ML estimates for possibly hypothetical materials (not simulated directly)

crystal & theory & remark & effective work function [eV] \\
\hline
interface between TlSb and a-SiO$_2$ & ML-r²SCAN & a learned potential made the glass; this method failed a lab check & 3.79 \\